Machine-learning estimates, not calculations

According to ML-estimated HSE06, the Sb interstitial [0] in bulk 2H-WSe2 has a migration barrier of 1.08 eV. At the ML-predicted r2SCAN level, interstitially diffusing Co in charge state +2 in Al2O3 (corundum) shows a migration barrier of 3.19 eV. At the surrogate r2SCAN level, the Si_Ga-V_Ga pair, q = -2 in GaP (zinc-blende) shows a migration barrier of 2.5 eV. At the ML-estimated HSE06 level, Co_int carrying total charge +3 in ZrO2 [P21/c] (monoclinic) shows a hopping barrier for long-range diffusion of 3.33 eV. At the estimated r2SCAN level, substitutional As on the Mg sublattice diffusing with a Mg vacancy in the -1 charge state in rock-salt MgO shows an energy barrier for diffusion (excluding formation) of 2.54 eV. According to surrogate r2SCAN, the Ag_Ti-V_Ti pair in rock-salt TiC has a migration barrier of 4.97 eV. At the surrogate r2SCAN level, Ni_Zn–V_Zn pair in the 0 charge state in zinc-blende ZnSe shows a migration energy of 1.47 eV. At the ML-HSE06 level, vacancy-mediated F diffusion in TiO2 [I41/amd] (anatase, on O's site, paired with a vacancy of O, charge +1) shows a hopping barrier for long-range diffusion of 2.44 eV. At the ML-estimated HSE06 level, Fe(Si) diffusing via V(Si) with charge -2 in SiC (3C) shows a migration barrier of 4.13 eV. According to surrogate r2SCAN, the interstitial Be atom [0] in InP [F-43m] (zinc-blende) has a migration barrier of 1 eV. At the estimated HSE06 level, migration of the vanadium interstitial in zinc monoxide (+5 charge state) shows a migration barrier of 1.6 eV. According to ML-estimated r2SCAN, Ba substituting Si and migrating via a Si vacancy in charge state -1 in silicon has a long-range migration barrier of 2.65 eV. According to ML-estimated r2SCAN, interstitial Re atoms in the -1 charge state in diamond has a migration barrier of 3.97 eV. At the ML-r2SCAN level, Y-site W with an adjacent Y vacancy in charge state 0 in YOF [R-3m] (rhombohedral) shows a migration energy of 3.61 eV. At the ML-HSE06 level, the interstitial As atom carrying total charge -1 in rutile GeO2 shows an activation energy for migration of 1.11 eV. According to ML-estimated r2SCAN, the 0 state of the Ti_Be–V_Be complex in BeO (wurtzite) has an energy barrier for diffusion (excluding formation) of 2.36 eV. According to ML-estimated HSE06, interstitial Lu diffusion in SnO [P4/nmm] (tetragonal, charge +3) has a kinetic barrier to long-range diffusion of 1.14 eV. At the surrogate HSE06 level, interstitial iodine diffusion in GaN [P63mc] (wurtzite, charge -1) shows an activation energy for migration of 1.33 eV. According to estimated r2SCAN, Br substituting F and migrating via a F vacancy with charge +1 in YF3 [Pnma] (orthorhombic) has a rate-limiting migration barrier of 2.05 eV. At the ML-r2SCAN level, In migration by the vacancy mechanism in HfO2 [Pca21] (polar orthorhombic, on Hf's site, paired with a vacancy of Hf, charge -5) shows an energy barrier for diffusion (excluding formation) of 2.32 eV. At the ML-predicted HSE06 level, migration of interstitial Te in Y2O3 [Ia-3] (bixbyite, charge 0) shows a migration barrier of 1.12 eV. At the surrogate r2SCAN level, the P interstitial in charge state +3 in α-quartz SiO2 shows a migration barrier of 0.97 eV. According to ML-r2SCAN, Re migration by the interstitial mechanism in SiGe [F-43m] (ordered zinc-blende, charge +1) has a long-range migration barrier of 1.45 eV. At the ML-estimated r2SCAN level, Au_i with charge +1 in germanium shows a migration barrier of 0.2 eV.